Estimates for ideal, clean interfaces

We ran ML-predicted r2SCAN+rVV10 on cubic silicon(111) with a cubic LaMg(110) overlayer (remark: this method failed a lab check: work of separation) and found that its separation work is 2.86 J/m2. When I4/m Nb5Se4(100) on Fm-3m Co2FeAl(111) is calculated with ML-predicted r2SCAN+rVV10, the separation work is 2.6 J/m2. When cubic gallium phosphide (100) with a rhombohedral sodium yttrium sulfide (101̄4) overlayer is calculated with ML-predicted r2SCAN+rVV10, the separation work is 0.9 J/m2. When P213 ZrOS(110) on Fd-3m Si(110) is calculated with ML-predicted r2SCAN+rVV10, the separation work is 1.56 J/m2. When tetragonal copper indium diselenide (110) with a tetragonal diplatinum silicide (100) overlayer is calculated with ML-predicted r2SCAN+rVV10 (remark: this method failed a lab check: work of separation), the separation work is 1.45 J/m2. When Cmce Bi2TeO6(110) on R-3m CuGaO2(01-12) is calculated with ML-predicted r2SCAN+rVV10, the separation work is 0.95 J/m2. We ran ML-predicted r2SCAN+rVV10 on platinum(111) on top of molybdenum trioxide (100) (molybdite type) (remark: this method failed a lab check: a work of adhesion's change between two substrates) and found that its ideal work of separation (W_sep) is 0.67 J/m2. When cubic ScPt₃(100) with a cubic LuPd(111) overlayer is calculated with ML-predicted r2SCAN+rVV10, the separation work is 4.22 J/m2. When orthorhombic disilicon dinitride oxide (110) with a cubic copper(110) overlayer is calculated with ML-predicted r2SCAN+rVV10 (remark: this method failed a lab check: work of separation), the separation work is 1.7 J/m2. We ran ML-predicted r2SCAN+rVV10 on Fm-3m Ir(100) on P-42m AgIn5Se8(001) (remark: this method failed a lab check: work of separation) and found that its separation work is 1.84 J/m2. We ran ML-predicted r2SCAN+rVV10 on cubic chromium(100) with a cubic LuPd(111) overlayer and found that its separation work is 2.69 J/m2. We ran ML-predicted r2SCAN+rVV10 on Fd-3m LiGa(110) on Cmcm V2B3(010) and found that its separation work is 2.9 J/m2. When cubic V₃Ge(100) with a cubic SrTl(100) overlayer is calculated with ML-predicted r2SCAN+rVV10, the separation work is 2.1 J/m2. We ran ML-predicted r2SCAN+rVV10 on tetragonal praseodymium oxytelluride (101) with a tetragonal cadmium diarsenide (100) overlayer and found that its separation work is 0.72 J/m2. We ran ML-predicted r2SCAN+rVV10 on tetragonal MnIr(110) with a tetragonal copper dialuminide (211) overlayer and found that its separation work is 4.01 J/m2. When tetragonal magnesium hydride (100) with a trigonal SrMg₂As₂(0001) overlayer is calculated with ML-predicted r2SCAN+rVV10, the separation work is 0.55 J/m2. When cubic bismuth stannate (110) with a rhombohedral Bi₂Te₂Se(0001) overlayer is calculated with ML-predicted r2SCAN+rVV10, the separation work is 0.2 J/m2. When orthorhombic YGe₃(010) with a hexagonal tantalum digermanide (101̄0) overlayer is calculated with ML-predicted r2SCAN+rVV10, the separation work is 2.54 J/m2. When cubic lead fluoride (111) with a tetragonal hafnium oxide (100) overlayer is calculated with ML-predicted r2SCAN+rVV10, the separation work is 1.43 J/m2. We ran ML-predicted r2SCAN+rVV10 on trigonal nickel ditelluride (0001) with a rhombohedral PtCoO₂(112̄0) overlayer and found that its separation work is 1.32 J/m2. When orthorhombic ditungsten carbide (111) with an orthorhombic CaAg(111) overlayer is calculated with ML-predicted r2SCAN+rVV10, the separation work is 2.56 J/m2. When tin(100) on top of Hf-terminated strontium hafnate (010) (orthorhombic perovskite type) is calculated with ML-predicted r2SCAN+rVV10 (remark: this method failed a lab check: a work of adhesion's change between two substrates), the ideal work of separation (W_sep) is 0.71 J/m2. When orthorhombic chromium monoboride (111) with a tantalum nitride (101̄0) (P6̄m2) overlayer is calculated with ML-predicted r2SCAN+rVV10, the separation work is 2.46 J/m2. When rhombohedral bismuth(0001) with a cubic Pd₁₃Te₃(111) overlayer is calculated with ML-predicted r2SCAN+rVV10, the separation work is 1.64 J/m2.